Estimates, from a fitted model

For each compound: ML-estimated direct gap [electron-volts]; ML-estimated linear thermal expansion coefficient [10⁻⁶/K]; ML-estimated thermal conductivity [W/(m K)]; ML-estimated volume per atom [Å³]; ML-estimated band gap [eV]
orthorhombic RbZnSbO₃ (Cmcm) 4.2, 18.4, 1.26, 18.69, 3.53
FeSi4As4 1.0, 9.0, 5.5, 17.96, 0.91
CuInSiS4 2.9, 8.8, 1.70, 21.2, 2.57
ordered SnSe₀.₅S₀.₅ 1.1, 15.3, 1.18, 25.4, 0.96
ErMnF5 6.6, 12.0, 1.86, 13.72, 6.73
Cs₁.₂Rb₁.₈Bi₂Cl₉ 4.1, 34.1, 0.302, 32.5, 3.16
monoclinic Hf₀.₅₅Ta₀.₄₅N₀.₅O₁.₅ (P2₁/c) 2.7, 5.5, 3.61, 11.43, 2.21
CrBiI₄S 1.2, 22.0, 0.467, 34.0, 0.97